Approximate values: calculated results with some random noise added.

The segregation energy from bulk GaAs that approximate DFT (r2SCAN) assigns to the Cd-on-Ga or Cd-on-In substitutional defect at the interface of In0.5Ga0.5P on (001) GaAs (sheet concentration of 0.78×10¹⁴ atoms/cm²) is -0.13 eV.
With exchange and correlation described by approximate hybrid DFT (HSE06), the energy of the substitutional solute deep inside the Si region, relative to the primary interface site for Ge on (111) Si with Se substitution for either Ge or Si at the interface (sheet concentration of 1.95×10¹⁴ atoms/cm²) is about 0.00 eV.
Property: metastable double donor level (+1/+2) below E_c; system: Al on Ga's site next to S on O's site in beta-Ga2O3 (C2/m); approximate hybrid DFT (HSE06) value: 2.1 eV.
For the complex formed by silicon-site aluminum and the silicon vacancy (AlSi–VSi) in β-SiC (remark: Al_Si–v_Si(+1) can rearrange into a lower defect; Al_Si–v_Si can rearrange into a lower defect; Al_Si(0) may not be converged; v_Si(+1) can rearrange into a lower defect; v_Si can rearrange into a lower defect), we find the approximate hybrid DFT (HSE06) pairing energy ((Al_Si–V_Si)^+1 from Al_Si^0 + V_Si^+1, energy cost of separating the pair) to be 0.4 eV.
The value we adopt for the approximate DFT (r2SCAN) segregation energy normalised per defect of a Σ3(112) boundary in molybdenum, modeled in a 2-fold cell, with C occupying interstitial void 2 and S substituting for Mo at the compressed site is about -1.10 eV.
Approximate hybrid DFT (HSE06) predicts the transition level (−2/0) above E_v for the complex formed by hafnium-site zirconium and an oxygen interstitial (Zr_Hf–O_i) in monoclinic HfO2 (P2_1/c) to be about 2.7 eV.
For a system consisting of the arsenene/In2Se3-oct vdW heterojunction (remark: this method failed a lab check: barrier for holes), the approximate r2SCAN+rVV10 with HSE06 band edges E_v(In2Se3-oct) - E_v(arsenene) is -0.79 eV.
Based on approximate hybrid DFT (HSE06), the pairing energy (E_F at the VBM, energy cost of separating the pair) for Cl on O's site next to La on Al's site in α-Al2O3 (R-3c) is estimated at about -0.15 eV.
Density functional theory with approximate r2SCAN+rVV10 with HSE06 band edges puts the Schottky barrier height for holes for ZnSiO3(100) contacted by Ag3Sn(100) (remark: this method failed a lab check: a barrier's change between two metals on one substrate) at about 3.6 eV.
Going by approximate hybrid DFT (HSE06), the segregation energy from bulk GaSb for S in place of Sb at the interface of InAs on GaSb(001) (1.33×10¹⁴ per cm²) should be about -0.28 eV.
What does approximate HSE06 (VASP, on a learned potential's structure, coarse mesh) give for the segregation energy normalised per defect of the Ru (10-15) GB co-doped with S (interstitial position 3) and O (large-volume substitutional position)? -1.11 eV.
